Predictions of a model fitted to DFT for real and hypothetical materials (not calculations)

According to ML-DFT (r2SCAN), TaPd3 on ZnS(001) has an interfacial energy of 1.10 J/m². At the ML-HSE06 with spin–orbit coupling level, In0.1875Al0.125Ga0.6875As/GaAs0.9375P0.0625 on GaAs(110) (remark: this method failed a lab check) shows a ΔE$_c$ (second layer relative to the first layer) of 0.03 eV. At the ML-DFT (r2SCAN) level, CdGaAsS [R3m, no. 160] (T/K = 300) shows a phonon thermal conductivity of the isotopically pure crystal of 15.1 W/(m·K). According to ML-hybrid DFT (HSE06), SnLa$_5$O$_7$F$_3$ [Cmc2$_1$, no. 36] has an ε$_∞$ of 3.90. According to ML-DFT (r2SCAN), NbO_x-inserted amorphous SiO$_2$/HfO$_2$ at a cation dose of 3.6×10¹⁴ cm⁻² (remark: a learned potential made the glass; this method failed a lab check; the HfO2 is largely crystalline) has a V$_t$ shift of -0.238 V. According to ML-r²SCAN+rVV10, the ML BiOCl/Ta(110) interface has an unrelaxed work of separation W$_{sep}$ of 0.82 J/m². At the ML-r²SCAN+rVV10 level, NaK$_2$PaS$_4$ [C2/c, no. 15] shows a formation energy from the elements of -1.73 eV per atom. At the ML-r²SCAN with HSE06 band edges level, a Nb$_\text{W}$ center in ZnWO$_4$ [I4$_1$/a, no. 88] (remark: further charges may be stable) shows a (0/1-) charge transition level above the VBM of 0.94 eV.